Machine-learning estimates, not calculations

[ML-HSE06] polar orthorhombic HfO2, nearest-neighbour pair of the O vacancy and an interstitial Cu atom: energy gain upon v_O(0) + Cu_i(+1) → v_O–Cu_i(+1) = 1.46 eV
[ML-predicted HSE06] 2H-WS2, Ge replacing a W atom paired with a Na interstitial: binding energy (positive if they attract) (between neutral defects) = 1.82 eV
[estimated HSE06] HfZrO4 in Pc, Mn_int carrying total charge +4, ordered ferroelectric: migration enthalpy = 2.4 eV
[surrogate HSE06] quartz-type GeO2, W in place of one Ge atom next to a C atom at an interstitial site: binding energy of the neutral pair = 1.82 eV
[ML-predicted HSE06] diamond, one Si atom in place of a host C atom as a nearest neighbour of substitutional Sn on the C site: equilibrium binding energy at the valence band's top = -1.79 eV
[estimated HSE06] orthorhombic Si2N2O, beryllium atom at an interstitial site paired with a silicon interstitial: fixed-charge binding energy (q = 0) = 2.81 eV
[ML-predicted HSE06] zinc-blende InP in F-43m, V_P vacancy paired with a Fe interstitial: charge-conserving binding energy for v_P(-1) + Fe_i(0) → v_P–Fe_i(-1) = 1.11 eV
[ML-predicted HSE06] zinc-blende GaP in F-43m, nearest-neighbor pair of a F atom at an interstitial site and a V_P vacancy: binding energy at E_F = the valence band's top = 1.57 eV